{"compound": "CdSiSb2", "space_group": "I-42d", "system": "(110) surface", "method": "an ML model of the study of adsorption in HSE06 (starting from r2SCAN's structures)", "HSE06 ΔE_ads(S) [eV]": -0.42}
{"compound": "AlSn2Ge2", "space_group": "I-4", "system": "(100) surface", "method": "an ML model of the study of adsorption in HSE06+D4 (starting from r2SCAN's structures)", "energy of adsorption of hydrogen from D4-corrected HSE06 [eV]": -0.30}
{"compound": "Nb2TcTi3", "space_group": "#123", "system": "(110) face", "method": "an ML model of the study of adsorption in HSE06 (starting from r2SCAN+rVV10's structures)", "HSE06 ΔE_ads(S) [eV]": -3.59}
{"compound": "Pr2HfS5", "space_group": "Pnma", "system": "(011) surface", "method": "ML-r²SCAN", "r²SCAN ΔE_ads(H) [eV]": 0.63}
{"compound": "Ge2S3Sn", "space_group": "#62", "system": "(021) face", "method": "ML-RPBE", "E_ads(H) from RPBE [eV]": 0.94}
{"compound": "Zr4CBi2N", "space_group": "P-3m1", "system": "(0001) surface", "method": "an ML model of the study of adsorption in HSE06+D4 (starting from r2SCAN's structures)", "energy of adsorption of nitrogen from D4-corrected HSE06 [eV]": -1.83}
{"compound": "Au2Mn3Te12Zn", "space_group": "#10", "system": "(10-1) face", "method": "ML-RPBE", "E_ads(N) from RPBE [eV]": 1.65}
{"compound": "ErCu2Ge", "space_group": "Fm-3m", "system": "(110) surface", "method": "ML-RPBE", "E_ads(H) from RPBE [eV]": -0.50}